Estimates from a network trained on simulations for known or invented materials (not simulated directly)

Within ML-DFT-r2SCAN, Cu<sub>2</sub>GaNi<sub>18</sub>W<sub>6</sub> (Imma) is found to have a density of 12.5 g/cm³.
Within ML-DFT-r2SCAN, CN<sub>2</sub>Nb<sub>6</sub> (P4<sub>2</sub>/mnm) is found to have a density of 8.06 g/cm³.
Within ML-r²SCAN+U, SrIrWO6 (Pnma) is found to have a density of 7.82 g/cm³.
Within ML-DFT-r2SCAN, Ir2H3 (R-3c) is found to have a density of 15.2 g/cm³.